LaP (100) on CuInS2 (101), coincidence cell 2 by ML-r²SCAN+rVV10 with HSE06 band edges → valence band offset of LaP with respect to CuInS2 0.78 eV
Fm-3m RbI(100) on F-43m BN(110) by ML-r²SCAN+rVV10 with HSE06 band edges → valence band offset of RbI with respect to BN 1.73 eV
TiO2 (100) (P42/mnm) on Sr3BiN (110) by ML-r²SCAN+rVV10 with HSE06 band edges → valence band offset of TiO2 with respect to Sr3BiN -3.11 eV
CdF2 (110) on FeAs2 (101) by ML-r²SCAN+rVV10 with HSE06 band edges → valence band offset of CdF2 with respect to FeAs2 -4.16 eV
cubic PbTiO3 (100) on BaO2 (001) by ML-r²SCAN+rVV10 with HSE06 band edges → valence band offset of PbTiO3 with respect to BaO2 0.05 eV
BaMg2P2 (0001) on ZnO (11-20), coincidence cell 3 by ML-r²SCAN+rVV10 with HSE06 band edges → valence band offset of BaMg2P2 with respect to ZnO 1.58 eV
PrAlO3 (01-12) on AgGaS2 (101) by ML-r²SCAN+rVV10 with HSE06 band edges (remark: 4f levels left out) → valence band offset of PrAlO3 with respect to AgGaS2 -1.28 eV
tetragonal GeO2 (100) on MgAl2O4 (110) by ML-r²SCAN+rVV10 with HSE06 band edges → valence band offset of GeO2 with respect to MgAl2O4 -0.46 eV